CrFeAsIrAuO$_{10}$ [Cm, #8] by ML-r2SCAN+U -> m$_{e}$* 2.7 m_e
MgBe3H6Cl2O6 [R3] by ML-r2SCAN meta-GGA -> m$_{e}$* 0.5 m_e
Al$_{4}$Co$_{2}$Se$_{7}$S [P4$_{2}$/mmc, #131] by ML-r2SCAN+rVV10 -> m$_{e}$* 3 m_e
Rb$_{3}$Co$_{2}$F$_{9}$ [C2, #5] by ML-r2SCAN+U -> m$_{e}$* 48 m_e
Bi6CeO12 [P-1] by ML-r2SCAN meta-GGA -> m$_{e}$* 23 m_e
Ba$_{4}$PdRuO$_{8}$ [Cc, #9] by ML-r2SCAN+U -> m$_{e}$* 8 m_e
Fr$_{2}$KBr$_{3}$ [P-3m1, #164] by ML-r2SCAN+rVV10 -> m$_{e}$* 0.4 m_e
RaSn$_{2}$Cl$_{6}$ [C2/m, #12] by ML-r2SCAN+rVV10 -> m$_{e}$* 0.7 m_e